Machine-learning estimates, not calculations

At the ML-predicted HSE06 hybrid DFT level, Cu on Hf's site next to interstitial N in monoclinic HfO2 (space group P21/c) (remark: shallow levels aren't counted) shows an ε(1-/0) − E$_v$ of 2.49 eV. At the estimated HSE06 hybrid DFT level, a pair made of copper in an interstitial position and a substitutional arsenic impurity in Si (remark: shallow levels aren't counted) shows an ε(0/1+) − E$_v$ of 0.76 eV. At the ML-HSE06 hybrid DFT level, a pair made of aluminum-site sodium and arsenic-site chlorine in AlAs (aluminum arsenide) (remark: shallow levels aren't counted) shows an ε(2-/0) − E$_v$ of 2.05 eV. At the surrogate HSE06 hybrid DFT level, a pair made of titanium-site tungsten and titanium-site aluminum in anatase O$_2$Ti (remark: shallow levels aren't counted) shows an ε(0/1+) − E$_v$ of 3.32 eV.